These calculated values have been blurred a little, so none is exact

gallium(III) nitride, defect pair of a F interstitial and Sn on the Ga site (F_i–Sn_Ga)
functional: approximate HSE
remark: F_i can rearrange into a lower defect
E_bind (Fermi level at the conduction band minimum, energy released on pairing): 0.75 eV

4H-silicon carbide, defect pair of antisite C on the Si sublattice and antisite C on the Si sublattice (C_Si–C_Si)
functional: approximate HSE
E_bind (Fermi level at the conduction band minimum, energy released on pairing): -0.51 eV

o-hafnium dioxide (Pca21), defect pair of Zr on the Hf site and La on the Hf site (Zr_Hf–La_Hf)
functional: approximate HSE
remark: the host may rearrange around La_Hf–Zr_Hf(+2); the host may rearrange around La_Hf(+2)
E_bind (La_Hf^{••} + Zr_Hf^{×} -> (La_Hf–Zr_Hf)^{••}, energy released on pairing): 0.19 eV

cubic yttrium(III) oxide (Ia-3), defect pair of Ge on the Y site and Ca on the Y site (Ge_Y–Ca_Y)
functional: approximate HSE
E_bind (Ca_Y^{×} + Ge_Y^{•} -> (Ca_Y–Ge_Y)^{•}, energy released on pairing): 0.89 eV

hexagonal boron nitride, defect pair of O on the N site and Al on the B site (O_N–Al_B)
functional: approximate HSE
E_bind (Al_B′ + O_N^{×} -> (Al_B–O_N)′, energy released on pairing): 3.07 eV

zinc-blende Si0.5Ge0.5, defect pair of P on the Ge site and C on the Si site (P_Ge–C_Si), an ordered alloy
functional: approximate HSE
remark: C_Si–P_Ge(-1) can rearrange into a lower defect; C_Si(0) can rearrange into a lower defect
E_bind (C_Si^{×} + P_Ge^{•} + 2 e⁻ -> (C_Si–P_Ge)′, energy released on pairing): 0.29 eV